formula, space group, system, theory, result
Bi5Sn7, Cmc21, (100) surface, ML-r²SCAN, E_ad of F using r²SCAN -0.45 eV
Er₂CaY₂, P4/mbm, (201) surface, ML-r²SCAN, adsorption energy of H₂O calculated with the r²SCAN functional -1.09 eV
ScZr₃Al₂, Pnma, (010) surface, an ML model of the study of adsorption in HSE06+D4 (starting from r2SCAN's structures), HSE06-D4 adsorption energy of CO -3.44 eV
Os3CdO, Cmcm, (111) surface, an ML model of the study of adsorption in HSE06 (starting from r2SCAN+rVV10's structures), hybrid-DFT (HSE06) adsorption energy for *S -2.05 eV
Ti₂TcZn, Fm-3m, (110) surface, ML-RPBE, E_ad of O using RPBE -2.26 eV
Mg₇In₅, I4/mmm, (100) surface, ML-RPBE, E_ad of N using RPBE -0.23 eV
Co₄Pt, I4/m, (130) surface, ML-RPBE, RPBE E_ad(OH) -0.17 eV
CaHf₇Ta₄C₁₂, Immm, (011) surface, an ML model of the study of adsorption in HSE06 (starting from r2SCAN's structures), hybrid-DFT (HSE06) adsorption energy for *H -0.83 eV
Sr₃Sn₂MoO₉, C2/m, (010) surface, ML-r²SCAN, adsorption energy of NH₃ calculated with the r²SCAN functional -1.30 eV
Sc5ZnSn, R3m, (12-32) surface, ML-r²SCAN, adsorption energy of OH calculated with the r²SCAN functional -3.03 eV
Hf₄InN₄, I4/m, (001) surface, an ML model of the study of adsorption in HSE06 (starting from r2SCAN+rVV10's structures), hybrid-DFT (HSE06) adsorption energy for *S -2.47 eV
La₂Pd₄Pt₃, Cmce, (041) surface, an ML model of the study of adsorption in HSE06+D4 (starting from r2SCAN's structures), HSE06-D4 adsorption energy of CO -2.30 eV
ZrTi₂NbGe₇Ir₅, P-4, (102) surface, ML-RPBE, E_ad of N using RPBE -0.89 eV
Sr₃Pd₅Al₆, Immm, (123) surface, an ML model of the study of adsorption in HSE06+D4 (starting from r2SCAN's structures), hydrogen adsorption energy E_ads at the HSE06-D4 level -0.57 eV
BaBiSe₂F, P-1, (101) surface, ML-RPBE, E_ad of H using RPBE 0.70 eV
O₂Pd₄In₃, Cmce, (021) surface, ML-r²SCAN, adsorption energy of CO calculated with the r²SCAN functional -1.39 eV
AuGe₃Te₄, Amm2, (011) surface, ML-r²SCAN, E_ad of H using r²SCAN 0.16 eV
Rb2WS4, Pnma, (010) surface, an ML model of the study of adsorption in HSE06 (starting from r2SCAN's structures), hybrid-DFT (HSE06) adsorption energy for *H 0.60 eV
LiSc3V4GeN, Pm-3m, (100) surface, an ML model of the study of adsorption in HSE06+D4 (starting from r2SCAN's structures), hydrogen adsorption energy E_ads at the HSE06-D4 level -1.16 eV
Y₂CS, R-3m, (10-14) surface, an ML model of the study of adsorption in HSE06+D4 (starting from r2SCAN's structures), HSE06-D4 adsorption energy of CO -1.97 eV
NbPtAs, Pnma, (210) surface, ML-RPBE, E_ad of H using RPBE -0.33 eV
SrNiPN, P4/nmm, (110) surface, ML-RPBE, E_ad of H using RPBE -0.40 eV
Lu2InB4Mo14Au2, P4/mbm, (100) surface, "ML-BEEF-vdW, on RPBE's structures", BEEF-vdW oxygen adsorption energy E_ads -2.14 eV
Si₁₆Te₃, R-3m, (02-21) surface, ML-RPBE, RPBE E_ad(COOH) -0.99 eV
Ag₃BiTeS₂, R32, (10-11) surface, an ML model of the study of adsorption in HSE06+D4 (starting from r2SCAN's structures), sulfur adsorption energy E_ads at the HSE06-D4 level 0.40 eV
MgTiAu₆O₁₂, R-3, (0001) surface, ML-RPBE, E_ad of N using RPBE 2.64 eV
HgIn₄Se₃, Pmn2₁, (010) surface, ML-RPBE, E_ad of H using RPBE 0.65 eV
Al₄BN₃, Pm-3m, (100) surface, ML-r²SCAN, adsorption energy of CO calculated with the r²SCAN functional -1.42 eV
CaNiSn₂, Immm, (112) surface, ML-r²SCAN, E_ad of S using r²SCAN -1.64 eV
Zr4PtGa, I422, (001) surface, an ML model of the study of adsorption in HSE06 (starting from r2SCAN's structures), hybrid-DFT (HSE06) adsorption energy for *S -3.70 eV
Sc₄MnFe₃C₆, P6₃, (10-12) surface, ML-r²SCAN, adsorption energy of OH calculated with the r²SCAN functional -2.49 eV
Ta₃MoS₈, Cm, (51-2) surface, ML-r²SCAN, adsorption energy of COOH calculated with the r²SCAN functional -1.07 eV